Source of all values: a machine-learned model estimating the named method's output, not calculations or measurements. Some random noise has been added.

Modelling the Pd(111)/CaO(110) interface after the addition of 7.7e14 Ti atoms per square centimetre (remark: not checked against measurements) with estimated r2SCAN meta-GGA, one finds that the impurity-modified work of separation is about 2.1 J m⁻².
For In(101) in contact with C-terminated W2C(110) across an interface containing B at a coverage of 0.67 ML (remark: not checked against measurements), estimated r2SCAN meta-GGA gives the work of separation (relaxed, with the impurity staying on whichever surface gives the lower energy) as 1.0 J m⁻².
Property: work of separation; system: TiN(001)/Hf-terminated HfB2(0001) with H at 0.36 monolayer coverage between film and substrate (remark: this method has passed no lab check, and failed one on pairs that react); estimated r2SCAN+rVV10 value: 1.3 J m⁻².
Note on Zr-terminated ZrB2(0001) covered first with 4.4e14 O atoms per square centimetre and then with Al3Sc(111) (remark: this method has passed no lab check, and failed one on pairs that react): work of adhesion (energy per area to part the interface into relaxed surfaces, leaving the impurity where the energy is lower) with estimated r2SCAN+rVV10 is 2.52 J m⁻².
The estimated r2SCAN+rVV10 value of the relaxed separation work for the Ir(111)/PtCoO2(01-12) interface with 7.2 atoms of N per square nanometre (remark: this method has passed no lab check, and failed one on pairs that react) is about 1.2 J m⁻².
Note on an overlayer of Ni(111) on MgGa2O4(001) with 0.57 ML of F at the buried interface (remark: not checked against measurements): work of separation after relaxation with estimated r2SCAN meta-GGA is 0.3 J m⁻².
Density functional theory with estimated r2SCAN+rVV10 puts the relaxed work of adhesion for In(101) on HfC(110) with 6.1e14 C atoms per square centimetre trapped beneath the film (remark: this method has passed no lab check, and failed one on pairs that react) at 1.4 J m⁻².
Using estimated r2SCAN meta-GGA, we find that the relaxed work of adhesion for an overlayer of Re(0001) on Mo2C(111) with 8.2e14 atoms/cm² of Mg at the buried interface (remark: not checked against measurements) is 2.6 J m⁻².
Entry for a layer of Pt(111) on a substrate of corundum-type In2O3(11-20) with 9.8 atoms/nm² of Cl sandwiched between them (remark: not checked against measurements): estimated r2SCAN meta-GGA relaxed work of adhesion = 0.15 J m⁻².
Turning to Sn(100) on ZrSiO4(101) with 1.10 ML of Zr where the two meet (remark: not checked against measurements), the estimated r2SCAN meta-GGA relaxed work of adhesion amounts to 1.8 J m⁻².
Going by estimated r2SCAN meta-GGA, the relaxed adhesion energy (work per area to split the interface, minimized over which surface keeps the impurity) for WSi2(001) covered first with 13.4 Cl atoms per square nanometre and then with Ag(111) (remark: not checked against measurements) should be 1.3 J m⁻².
In this work, the work of separation for Ir(111) on VN(001) with C at 4.3 atoms per nm² trapped beneath the film (remark: not checked against measurements) at the estimated r2SCAN meta-GGA level is about 1.37 J m⁻².
This section concerns the Cu(111)/ZrC(001) interface after the addition of a sheet density of 1.2e15 Cl atoms per cm² (remark: not checked against measurements), whose work of separation after relaxation in estimated r2SCAN meta-GGA is 1.5 J m⁻².
